Estimated by a model fitted to DFT

We ran ML-predicted HSE on silicon-vacancy-assisted migration of silicon-site potassium in hexagonal SiC (P63mc, No. 186) (4H, -3 charge state) and found that its migration barrier is 4.07 eV.